Estimates, from a fitted model

# ML-estimated melting point T_m [kelvin]
I2O7: 465
LaTeBr: 1467
Rb2PtCl4 (P4/mmm, #123): 774
Ba2Sb3O2: 1289
EuB1.6Pr2.4O7: 1903
BaLa3: 1113
GeSe5: 584
BaLi2SnTe4: 1118
TeS2: 567
La3Bi2Se2: 1825
Pr7EuZr6O24: 2398
Ga2S: 841
Lu6HfS11: 1868
Br3N (Pnma, #62): 244
Ga6As4S15: 916
CaNi13: 1613
V2Rh3Se2: 1432
Y4C3: 1939
Nb0.535K0.535S2: 936
Cs3ZnI5: 779
K3PrBr6: 914
Na2Sn: 819
ScRhSn: 1738
Au2N7: 436